Approximate values from a learned model for possibly hypothetical materials

Task: estimate the ML-HSE result for Se on Al's site in CaAl2Se4 (I-4) (remark: further charges may be stable).
Answer: charge-state transition level (+1/0) referenced to the VBM 1.38 eV

Task: estimate the ML-r2SCAN with HSE06 band edges result for an In dopant on a Cd site in ordered Cd0.25Zn0.75Se (P-43m) (remark: further charges may be stable).
Answer: charge-state transition level (+1/0) referenced to the VBM 2.10 eV

Q: What does ML-HSE give for interstitial Te in Ba2SeTe (P3m1) (remark: further charges may be stable)?
A: The charge-state transition level (+1/0) referenced to the VBM is 0.44 eV.

Q: What does ML-DD-RSH-CAM give for interstitial H in La2Mo2W2O15 (P1) (remark: further charges may be stable)?
A: The charge-state transition level (+1/0) referenced to the VBM is 4.72 eV.

Task: estimate the ML-DD-RSH-CAM result for a missing N atom in HgSiN2 (Pna21) (remark: further charges may be stable).
Answer: charge-state transition level (+1/0) referenced to the VBM 2.31 eV

Q: What does ML-r2SCAN with HSE06 band edges give for an In interstitial in InZrSbO6 (P21) (remark: further charges may be stable)?
A: The charge-state transition level (+1/0) referenced to the VBM is 3.96 eV.

Task: estimate the ML-r2SCAN with HSE06 band edges result for a Te interstitial in SrPdTeO6 (P312) (remark: further charges may be stable).
Answer: charge-state transition level (+1/0) referenced to the VBM 2.33 eV

Task: estimate the ML-r2SCAN+rVV10 with HSE06 band edges result for F on S's site in Zn4(P2S6)3 (C2/m) (remark: further charges may be stable).
Answer: charge-state transition level (+1/0) referenced to the VBM 1.34 eV

Q: What does ML-HSE give for W on Ta's site in AcTaO4 (C2/c) (remark: further charges may be stable)?
A: The charge-state transition level (+1/0) referenced to the VBM is 3.96 eV.

Q: What does ML-HSE give for a Cl dopant on an O site in Na3SbO3 (I-43m) (remark: further charges may be stable)?
A: The charge-state transition level (+1/0) referenced to the VBM is 2.03 eV.

Task: estimate the ML-r2SCAN with HSE06 band edges result for Cl on O's site in HgCd2O3 (R-3m) (remark: further charges may be stable).
Answer: charge-state transition level (+1/0) referenced to the VBM 1.31 eV

Q: What does ML-HSE give for S on N's site in N3H13S2O8 (C2/c) (remark: further charges may be stable)?
A: The charge-state transition level (+1/0) referenced to the VBM is 3.53 eV.

Q: What does ML-r2SCAN with HSE06 band edges give for Tb on Sn's site in ZnSnF6 (R-3) (remark: further charges may be stable; 4f levels left out)?
A: The charge-state transition level (+1/0) referenced to the VBM is 1.00 eV.

Task: estimate the ML-HSE result for a Zr dopant on an In site in Cu2InAlS4 (I-42m) (remark: further charges may be stable).
Answer: charge-state transition level (+1/0) referenced to the VBM 1.29 eV

Q: What does ML-HSE give for a Si dopant on a Ga site in lanthanum gallate (Pnma) (remark: further charges may be stable)?
A: The charge-state transition level (+1/0) referenced to the VBM is 5.48 eV.

Q: What does ML-HSE give for a missing Ga atom in AgZn2GaTe4 (I-42m) (remark: further charges may be stable)?
A: The charge-state transition level (+1/0) referenced to the VBM is 0.27 eV.

Q: What does ML-r2SCAN+rVV10 with HSE06 band edges give for a Co dopant on a Cd site in ordered CdTe0.75Se0.25 (P-43m) (remark: further charges may be stable)?
A: The charge-state transition level (+1/0) referenced to the VBM is 0.01 eV.

Q: What does ML-HSE give for H on O's site in MgGaON (Pca21) (remark: further charges may be stable)?
A: The charge-state transition level (+1/0) referenced to the VBM is 2.97 eV.

Q: What does ML-r2SCAN with HSE06 band edges give for an O dopant on a N site in CeNbN3 (P21/m) (remark: further charges may be stable)?
A: The charge-state transition level (+1/0) referenced to the VBM is 1.87 eV.

Task: estimate the ML-r2SCAN+rVV10 with HSE06 band edges result for Sr on Ag's site in Ag2CdSnS4 (I-42m) (remark: further charges may be stable).
Answer: charge-state transition level (+1/0) referenced to the VBM 1.27 eV

Task: estimate the ML-HSE result for In on Cd's site in CdZnGe2P4 (I-4) (remark: further charges may be stable).
Answer: charge-state transition level (+1/0) referenced to the VBM 1.83 eV

Q: What does ML-r2SCAN with HSE06 band edges give for a N interstitial in aluminum nitride (P63mc) (remark: further charges may be stable)?
A: The charge-state transition level (+1/0) referenced to the VBM is 2.30 eV.

Task: estimate the ML-HSE result for a Zr dopant on a Sc site in Sc4In2O9 (P-3c1) (remark: further charges may be stable).
Answer: charge-state transition level (+1/0) referenced to the VBM 5.10 eV

Q: What does ML-HSE give for a Ta dopant on a Hf site in Ca2Hf7O16 (R-3) (remark: further charges may be stable)?
A: The charge-state transition level (+1/0) referenced to the VBM is 4.79 eV.